Surrogate-model predictions

{"formula": "CoSn₂ (100) covered by Co₂MnGa (110)", "xc": "surrogate r2SCAN+rVV10", "work of interfacial separation [J m-2]": 2.24}
{"formula": "ScAl₃ (100) covered by CuS₂ (100)", "xc": "surrogate r2SCAN+rVV10", "work of interfacial separation [J m-2]": 3.12}
{"formula": "P63/mmc AuSn(0001) on Fd-3m Si(110)", "xc": "surrogate r2SCAN+rVV10", "remark": "this method failed a lab check: work of separation", "work of interfacial separation [J m-2]": 2.18}
{"formula": "Mo (100) covered by β-W (100)", "xc": "surrogate r2SCAN+rVV10", "work of interfacial separation [J m-2]": 5.84}
{"formula": "SnSe (010) [Cmcm] covered by orthorhombic SrZrO₃ (010)", "xc": "surrogate r2SCAN+rVV10", "work of interfacial separation [J m-2]": 0.89}
{"formula": "Be (0001)/OsO₂ (101) stack", "xc": "surrogate r2SCAN+rVV10", "remark": "this method has passed no lab check, and failed one on pairs that react", "work of separation (WoS) [J m-2]": 3.82}
{"formula": "Cs₂PbCl₆ (100) covered by ZrW₂ (110)", "xc": "surrogate r2SCAN+rVV10", "remark": "this method failed a lab check: work of separation", "work of interfacial separation [J m-2]": 0.87}
{"formula": "Ir (001)/LaInO₃ (010) stack", "xc": "surrogate r2SCAN+rVV10", "remark": "this method failed a lab check: a work of adhesion's change between two substrates", "work of separation (WoS) [J m-2]": 2.48}
{"formula": "rhombohedral InSe (0001) covered by Ti₂AlC (0001)", "xc": "surrogate r2SCAN+rVV10", "remark": "this method failed a lab check: work of separation", "work of interfacial separation [J m-2]": 2.4}
{"formula": "Fm-3m Rh(111) on Fm-3m La(100)", "xc": "surrogate r2SCAN+rVV10", "work of interfacial separation [J m-2]": 4.13}
{"formula": "P63/mmc Ta4AlC3(0001) on Imm2 Cu2GeTe3(101)", "xc": "surrogate r2SCAN+rVV10", "work of interfacial separation [J m-2]": 2.67}
{"formula": "Fd-3m C(110) on Immm LiC(011)", "xc": "surrogate r2SCAN+rVV10", "work of interfacial separation [J m-2]": 0.53}
{"formula": "ZrNi₃ (101̄1) covered by WC (112̄0)", "xc": "surrogate r2SCAN+rVV10", "work of interfacial separation [J m-2]": 4.69}
{"formula": "tetragonal ZrO₂ (001) covered by BaAg₅ (101̄0)", "xc": "surrogate r2SCAN+rVV10", "remark": "this method failed a lab check: work of separation", "work of interfacial separation [J m-2]": 0.92}
{"formula": "As₂O₅ (101) covered by TaB (001)", "xc": "surrogate r2SCAN+rVV10", "remark": "this method failed a lab check: work of separation", "work of interfacial separation [J m-2]": 4.24}
{"formula": "Sb₂S₃ (100) covered by LaRh₂ (110)", "xc": "surrogate r2SCAN+rVV10", "remark": "this method failed a lab check: work of separation", "work of interfacial separation [J m-2]": 2.37}
{"formula": "Pnma PtSi(011) on Fm-3m ThP(100)", "xc": "surrogate r2SCAN+rVV10", "work of interfacial separation [J m-2]": 1.8}
{"formula": "Li₂S (111) covered by Ti₆O (101̄0)", "xc": "surrogate r2SCAN+rVV10", "remark": "this method failed a lab check: work of separation", "work of interfacial separation [J m-2]": 1.39}
{"formula": "ZrB₂ (101̄1) covered by Ag₃Sn (021)", "xc": "surrogate r2SCAN+rVV10", "work of interfacial separation [J m-2]": 2.08}
{"formula": "Pm-3m BaMoO3(100) on Fm-3m Ni(100)", "xc": "surrogate r2SCAN+rVV10", "work of interfacial separation [J m-2]": 2.57}
{"formula": "Fe (110)/CaO (110) stack", "xc": "surrogate r2SCAN+rVV10", "remark": "this method failed a lab check: a work of adhesion's change between two substrates", "work of separation (WoS) [J m-2]": 1.78}
{"formula": "YN (100) covered by Cr₂O₃ (101̄1)", "xc": "surrogate r2SCAN+rVV10", "work of interfacial separation [J m-2]": 1.99}
{"formula": "ZrS₂ (0001) covered by Xe (111)", "xc": "surrogate r2SCAN+rVV10", "work of interfacial separation [J m-2]": 0.15}
{"formula": "AlGa₃N₄ (010) [wurtzite (11-20)] covered by Cs₂PtC₂ (101̄0)", "xc": "surrogate r2SCAN+rVV10", "work of interfacial separation [J m-2]": 0.52}
{"formula": "R-3m NaErS2(0001) on P63/m Si3N4(0001)", "xc": "surrogate r2SCAN+rVV10", "work of interfacial separation [J m-2]": 1.27}
{"formula": "MgSe₂ (100) covered by RuSi (100)", "xc": "surrogate r2SCAN+rVV10", "work of interfacial separation [J m-2]": 1.54}
{"formula": "Ta (110) covered by Nb₄O₅ (101)", "xc": "surrogate r2SCAN+rVV10", "work of interfacial separation [J m-2]": 3.3}
{"formula": "Fm-3m Th(111) on R-3 ScCl3(0001)", "xc": "surrogate r2SCAN+rVV10", "remark": "this method failed a lab check: work of separation", "work of interfacial separation [J m-2]": 0.54}
{"formula": "Ra (100) covered by LuIr₂ (100)", "xc": "surrogate r2SCAN+rVV10", "work of interfacial separation [J m-2]": 2.48}
{"formula": "I4/mcm TiSb2(101) on Im-3m K(110)", "xc": "surrogate r2SCAN+rVV10", "work of interfacial separation [J m-2]": 0.97}
{"formula": "Cu₂SnTe₃ (010) covered by TiB₂ (101̄2)", "xc": "surrogate r2SCAN+rVV10", "work of interfacial separation [J m-2]": 2.37}
{"formula": "Pbca HfO2(010) on P2/c MgWO4(110)", "xc": "surrogate r2SCAN+rVV10", "work of interfacial separation [J m-2]": 1.85}